GeAl4Cu (P-6m2) was studied in ML-r²SCAN, where its g(EF) equals 0.33 per eV per atom. Ir4AuTi5 (C2/m) was studied in ML-r²SCAN, where its g(EF) equals 0.7 per eV per atom. scandium gold antimonide (Sc3Au4Sb4) (Immm) was studied in ML-r2SCAN+rVV10, where its g(EF) equals 0.32 per eV per atom. neodymium gold oxide (Nd6Au2O) (P21/c) was studied in ML-r²SCAN, where its g(EF) equals 0.8 per eV per atom. Within ML-r2SCAN+rVV10, iridium zinc antimonide (IrZn2Sb) (Cm) is found to have a g(EF) of 0.28 per eV per atom. calcium gallium germanide (CaGa2Ge2) (Pmmn) was studied in ML-r²SCAN, where its g(EF) equals 0.14 per eV per atom. Ge13Sn18C (Pm) was studied in ML-r²SCAN, where its g(EF) equals 0.07 per eV per atom. In14CoGe (P-62m) was studied in ML-r²SCAN, where its g(EF) equals 0.43 per eV per atom. Zn2Ru5AlN2 (P4/mbm) was studied in ML-r²SCAN, where its g(EF) equals 0.59 per eV per atom. Ca2PtC10 (Pbam) was studied in ML-r²SCAN, where its g(EF) equals 0.09 per eV per atom. Within ML-r²SCAN, intermetallic Pr4Ni25 (R-3m) is found to have a g(EF) of 0.9 per eV per atom. Within ML-r²SCAN, Pt7In2Sb2 (Cm) is found to have a g(EF) of 0.37 per eV per atom. Within ML-r²SCAN, barium gold indium silicide (Ba2Au3In4Si2) (Cmmm) is found to have a g(EF) of 0.43 per eV per atom. Within ML-r²SCAN, intermetallic Al4CdCo26Cu2 (P-31c) is found to have a g(EF) of 0.7 per eV per atom. Within ML-r2SCAN+rVV10, La4CTe2S (P2/m) is found to have a g(EF) of 0.36 per eV per atom. MgZr (Pmmn) was studied in ML-r²SCAN, where its g(EF) equals 0.64 per eV per atom. Within ML-r²SCAN, intermetallic Sc2Pd2Zn15 (R-3m) is found to have a g(EF) of 0.38 per eV per atom. Within ML-r2SCAN+rVV10, Ca2Au2Bi (Cmmm) is found to have a g(EF) of 0.30 per eV per atom. Within ML-r²SCAN, Lu4GeSe3 (I4/mmm) is found to have a g(EF) of 0.30 per eV per atom. ErMn12 (I-4m2) was studied in ML-r²SCAN, where its g(EF) equals 0.35 per eV per atom. Within ML-r²SCAN, ordered HfAl4.5In0.5 (P4/mmm) is found to have a g(EF) of 0.40 per eV per atom. cobalt nickel germanide (CoNi3Ge2) (P-1) was studied in ML-r²SCAN, where its g(EF) equals 0.44 per eV per atom. Within ML-r²SCAN, Ni6Fe9Al4Ti2Y3 (P-3) is found to have a g(EF) of 0.67 per eV per atom. Within ML-r²SCAN, intermetallic La3Ni2PdBi3 (P-62m) is found to have a g(EF) of 0.32 per eV per atom.